Estimates, from a fitted model

Columns: ML-estimated melting temperature [K]; ML-estimated enthalpy of formation from the elements [eV/atom]; ML-estimated bulk modulus [GPa]
La3Y5Ge7 | 1900 -1.0 74
Rb6NdSmBr12 | 970 -2.1 14
Sc2AsI6Cl3 | 620 -1.2 13
cadmium potassium antimonide CdKSb | 1000 -0.46 25
gallium antimonide Ga0.6Sb0.4 | 680 -0.15 55
K5MnReBr5Cl6 | 720 -1.6 17
lithium holmium germanide LiHoGe | 1700 -0.77 66
Sn-Cd compound SnCd | 460 -0.01 46
copper sulfide Cu2S5 | 750 -0.11 52
Ho-Ru-Sn compound Ho26Ru8Sn9 | 1500 -0.67 73
TiRh2Pb (Fm-3m) | 1700 -0.52 170
hexagonal F2 (No. 194) | 76 -0.22 3.9
Ba4Li9 | 560 -0.05 11
SbS | 870 -0.27 27
YBr2 | 1100 -1.9 22
rubidium praseodymium fluoride Rb3PrF6 | 1300 -3.5 31
CaAl2P3H3O13 | 1200 -2.7 100
Lu2CO2 | 2300 -2.7 140
Ba-Cu compound BaCu2 | 960 -0.06 37
zinc metagermanate | 1600 -1.9 200
CaCl17Cs9Mn3 | 860 -2.2 18
Ta-Zr compound Ta4Zr | 2700 -0.03 170
NiPtS2 | 1400 -0.45 110
InGaAg2Te2S2 | 1100 -0.43 47